Estimated by a model fitted to DFT

ML-estimated HSE06 run on m-HfO2, nearest-neighbor pair of a lithium atom at an interstitial site and interstitial cobalt finished: fixed-charge binding energy (q = +4) = -0.42 eV